Estimates, from a fitted model

Columns: ML-estimated elastic constant C44 [GPa]; ML-estimated thermal conductivity k [W/(m K)]; ML-estimated modulus of elasticity [GPa]; ML-estimated fusion temperature [K]
NiW: 143 41.1 330 2000
YPd: 33.5 47.6 80 1700
KRbBr2: 4.41 2.06 18 920
Os3Sb7: 73 7.9 200 1500
Pd0.1Ta0.9: 82 22.2 210 2500
Sr2Nd2Ni3O8: 61 2.96 170 1800
SiAu: 41.2 34.0 110 960
Nb0.522Mo0.348B2: 221 68 528 3000
NbTiMo: 47.6 28.3 150 2100
Mg0.62O0.38: 72 30.3 170 1900
Sc0.98N0.02: 29.3 12.0 76 1700
Re3Sb7: 71 5.6 180 1500
Os0.99Pt0.01: 269 99 666 3300
Fd-3m Dy2Ti2S7: 43.5 0.89 100 1600
K2HfW3O12: 29.9 2.16 90 1500
RbCdH3: 13.2 1.88 35 590
ZrTa2: 27.9 16.3 90 2400
Y10Ir0.39Cd3.61: 29.5 2.19 65 1300
Ho4FeGa9.6Si2.4: 52 15.8 140 1300
strontium nitride: 25.1 2.41 69 1500
Mg2Rh: 46.2 58 100 1200
NaPbI3: 7.4 0.308 18 650
AlAs0.7P0.3: 57 29.9 110 2000
Pt0.27Rh0.73: 159 123 340 2100
VAuN: 53 6.1 190 1600
Cs0.25Rb0.75: 1.36 29.6 2.1 330
Rb3NaCr2O8: 13.9 1.47 38 1100
Sr9AlP7: 22.3 1.38 64 1700
La0.95Ti0.05Pb3: 27.5 17.0 48 1200
CsY2Ti2ReO11: 51 1.55 130 1600
Fm-3m V0.06Pt0.94: 86 32.9 180 1800
V0.89Cr0.11: 34.1 26.9 120 2000